Hf$_4$MgZr$_6$In$_3$N$_{10}$ [R-3m] | ML-DFT (r2SCAN) | Im ε$_{inter}$ at ħω = 5 eV 5.83
La$_3$Zn$_4$P$_2$ [R-3m] | ML-DFT (r2SCAN) | Im ε$_{inter}$ at ħω = 5 eV 8.7
LaRhIr$_2$B [P4/mmm] | ML-DFT (r2SCAN) | Im ε$_{inter}$ at ħω = 5 eV 11.6
Nb3Ni12Rh4W [P212121] | ML-DFT (r2SCAN) | Im ε$_{inter}$ at ħω = 5 eV 8.7
Sr2AgCuCa2 [P-6m2] | ML-DFT (r2SCAN) | Im ε$_{inter}$ at ħω = 5 eV 2.28
BaCa3Zn [P21/m] | ML-DFT (r2SCAN) | Im ε$_{inter}$ at ħω = 5 eV 2.51
CaNiCo$_{11}$ [C2/m] | ML-DFT (r2SCAN) | Im ε$_{inter}$ at ħω = 5 eV 4.88
LuSiSn$_4$ [Cmmm] | ML-DFT (r2SCAN) | Im ε$_{inter}$ at ħω = 5 eV 5.40
TiV$_2$B$_4$ [Immm] | ML-DFT (r2SCAN) | Im ε$_{inter}$ at ħω = 5 eV 10.2
Hf$_2$NiAg$_3$ [P4/mbm] | ML-DFT (r2SCAN) | Im ε$_{inter}$ at ħω = 5 eV 8.34
Si$_4$Ni$_6$Mo$_{11}$ [P2/m] | ML-DFT (r2SCAN) | Im ε$_{inter}$ at ħω = 5 eV 11.7
Ca2Sn7Au3S7 [Cmmm] | ML-r²SCAN+rVV10 | Im ε$_{inter}$ at ħω = 5 eV 7.45
BaRhSb$_2$ [P4/nmm] | ML-r²SCAN+rVV10 | Im ε$_{inter}$ at ħω = 5 eV 6.91
Sr3Pd6Ru2 [Im-3m] | ML-DFT (r2SCAN) | Im ε$_{inter}$ at ħω = 5 eV 5.01
TiVRuGa [F-43m] | ML-DFT (r2SCAN) | Im ε$_{inter}$ at ħω = 5 eV 10.0
Mg$_3$Rh$_8$Zn [R3m] | ML-DFT (r2SCAN) | Im ε$_{inter}$ at ħω = 5 eV 5.49
Ca$_2$Ir$_3$Ga [R-3m] | ML-DFT (r2SCAN) | Im ε$_{inter}$ at ħω = 5 eV 5.77
Ba$_3$Mn$_3$Ga$_2$ [Cmcm] | ML-DFT (r2SCAN) | Im ε$_{inter}$ at ħω = 5 eV 4.57
MgCu2HgSn2 [Cmcm] | ML-DFT (r2SCAN) | Im ε$_{inter}$ at ħω = 5 eV 3.95
Mg2MnAu8 [Immm] | ML-DFT (r2SCAN) | Im ε$_{inter}$ at ħω = 5 eV 4.66
MgGa$_3$Sn$_3$Bi$_2$Pt$_{12}$ [P4/mbm] | ML-DFT (r2SCAN) | Im ε$_{inter}$ at ħω = 5 eV 6.78
Ni$_3$Mg$_3$RhPt$_2$ [P-62m] | ML-DFT (r2SCAN) | Im ε$_{inter}$ at ħω = 5 eV 5.87
InZrS2 [P3m1] | ML-r²SCAN+rVV10 | Im ε$_{inter}$ at ħω = 5 eV 7.64
ErMgSn [Pnma] | ML-DFT (r2SCAN) | Im ε$_{inter}$ at ħω = 5 eV 7.51
Y8CoP2Pd2Pt2S8 [P1] | ML-r²SCAN+rVV10 | Im ε$_{inter}$ at ħω = 5 eV 7.15
ScYFeCo [F-43m] | ML-DFT (r2SCAN) | Im ε$_{inter}$ at ħω = 5 eV 7.63
NbV$_2$Sn [P4/mmm] | ML-DFT (r2SCAN) | Im ε$_{inter}$ at ħω = 5 eV 11.2
Ba$_2$Cu$_5$Zn$_{12}$ [R-3m] | ML-DFT (r2SCAN) | Im ε$_{inter}$ at ħω = 5 eV 4.72
Zr$_5$CrCu$_{18}$Sn$_3$Sb$_3$Te$_3$ [I4mm] | ML-DFT (r2SCAN) | Im ε$_{inter}$ at ħω = 5 eV 8.9
VPtGa [Cmmm] | ML-DFT (r2SCAN) | Im ε$_{inter}$ at ħω = 5 eV 9.8
PtPdAs$_4$ [Cmmm] | ML-DFT (r2SCAN) | Im ε$_{inter}$ at ħω = 5 eV 8.24
Ba5Ca5O6 [Immm] | ML-DFT (r2SCAN) | Im ε$_{inter}$ at ħω = 5 eV 2.01